A fitted model's guesses for real and hypothetical materials.

Task: estimate the ML-HSE06 result for a (0001)-oriented surface of CaMg2As2 [P-3m1] (from the bulk band edges).
Answer: ionization potential (IP) 3.84 eV

Task: estimate the ML-HSE06 result for a (013)-oriented surface of Ca3Sc4O9 [Amm2] (from the bulk band edges).
Answer: ionization potential (IP) 5.90 eV

Task: estimate the ML-r2SCAN result for a (112)-oriented surface of AsAlP2 [P-4m2] (from the bulk band edges).
Answer: ionization potential (IP) 5.45 eV

Task: estimate the ML-r2SCAN result for a (102)-oriented surface of CeHf3O8 [P-1] (from the bulk band edges).
Answer: ionization potential (IP) 6.59 eV

Q: What does ML-r2SCAN give for the (101) surface of BeSiAsP [C2] (from the bulk band edges)?
A: The ionization potential (IP) is 5.50 eV.

Task: estimate the ML-HSE06 result for the (3-14) surface of Bi4TiO8 [P1] (from the bulk band edges).
Answer: ionization potential (IP) 6.14 eV

Q: What does ML-r2SCAN+rVV10 give for the (100) surface of Mg5Ag2Sb4 [I-4] (from the bulk band edges)?
A: The ionization potential (IP) is 4.60 eV.

Q: What does ML-HSE06 give for a (120)-oriented surface of Zn3TeSe2 [Pbcn] (from the bulk band edges)?
A: The ionization potential (IP) is 5.93 eV.

Q: What does ML-HSE06 give for a (110)-oriented surface of sodium disilicate (Na2Si2O5) [P21/c] (from the bulk band edges)?
A: The ionization potential (IP) is 8.07 eV.

Task: estimate the ML-r2SCAN+U result for a (110)-oriented surface of Y3Ga3Cr2O12 [Ia-3d] (from the bulk band edges).
Answer: ionization potential (IP) 6.04 eV

Task: estimate the ML-r2SCAN result for a (11-20)-oriented surface of potassium tantalate (KTaO3) [R3m] (from the bulk band edges).
Answer: ionization potential (IP) 6.76 eV

Q: What does ML-r2SCAN+U give for a (010)-oriented surface of nickel germanate (Ni2GeO4) [Pnma] (from the bulk band edges)?
A: The ionization potential (IP) is 6.77 eV.

Task: estimate the ML-HSE06 result for a (101)-oriented surface of Ta2Rh2GaSb [I-42d] (from the bulk band edges).
Answer: ionization potential (IP) 4.66 eV

Task: estimate the ML-HSE06 result for a (2-1-12)-oriented surface of AlTiCl6 [P-31m] (from the bulk band edges).
Answer: ionization potential (IP) 7.44 eV

Q: What does ML-r2SCAN give for a (010)-oriented surface of Y3CuO5 [P-1] (from the bulk band edges)?
A: The ionization potential (IP) is 4.15 eV.

Q: What does ML-HSE06 give for a (60-1)-oriented surface of CuBa4O5 [C2/m] (from the bulk band edges)?
A: The ionization potential (IP) is 3.57 eV.